Approximate values: calculated results with some random noise added.

The entry for Se for Si in plane 2 (site 1, with 4 Si as neighbours) at a contact of amorphous Ti0.33Si0.67 on Si, sample 3 records the approximate r2SCAN (Ansatz, unrelaxed) electron injection barrier shift as -0.67 eV.
For the boron impurity occupying silicon site 1 in plane 3, surrounded by 4 Si, at an amorphous Ti0.50Si0.50 contact on silicon (sample 26), the electron injection barrier shift expected from approximate r2SCAN (Ansatz, unrelaxed) is about 0.3 eV.
Approximate r2SCAN (VASP, relaxed) electron injection barrier shift for wide model 7 of the a-Ti0.50Si0.50/Si interface with As_Si in plane 4 (site 1, 4 Si in the first shell): about -0.29 eV.
[approximate HSE06 + spin-orbit coupling] The electron injection barrier shift for substitutional Se on the Si site (site 1, 3 Ge and 1 Si neighbors) in the film of an amorphous Ti0.50(Si,Ge)0.50 contact on Si0.5Ge0.5 (wide sample 6) is -0.25 eV.
For reference, the approximate r2SCAN (VASP, relaxed, force limit: 0.01, spin orbit: False) electron injection barrier shift for Sn for Si in plane 4 (site 1, with 4 Si as neighbours) at a contact of amorphous Mo0.33Si0.67 on Si, sample 3 is about -0.08 eV.
Going by approximate HSE06 (VASP, unrelaxed, k points: 2, spin orbit: False), the electron injection barrier shift for the Si-site antimony dopant surrounded by 4 Ti and 3 Ge within amorphous Ti0.62(Si,Ge)0.38 in contact with Si0.5Ge0.5 (site 1, sample 3) should be -0.1 eV.
Method: approximate r2SCAN (VASP, relaxed); property: electron injection barrier shift; structure: indium replacing silicon at site 1 (surrounded by 2 Ge and 2 Si) in atomic layer 3 of sample 10 of an amorphous Ti0.50(Si,Ge)0.50 contact on Si0.5Ge0.5; value: about 0.25 eV.
The entry for Sn for Si in plane 2 (site 2, with 4 Si as neighbours) at a contact of amorphous Ti0.33Si0.67 on Si, sample 4 records the approximate HSE06 (VASP, unrelaxed, spin orbit: False) electron injection barrier shift as -0.07 eV.
Approximate r2SCAN (VASP, relaxed) predicts the electron injection barrier shift for the selenium dopant replacing germanium at site 8 of atomic plane 5 (coordinated by 1 Ge and 3 Si) at the interface between Si0.5Ge0.5 and amorphous Ti0.50(Si,Ge)0.50, wide sample 3 to be about -0.57 eV.
When C_Si at the a-Ti0.50Si0.50/Si interface (wide sample 10, layer 1, site 1, nearest neighbors: 1 Ti, 4 Si) is treated with approximate r2SCAN (VASP, relaxed, cutoff ev: 520, force limit: 0.015), the electron injection barrier shift is 0.0 eV.
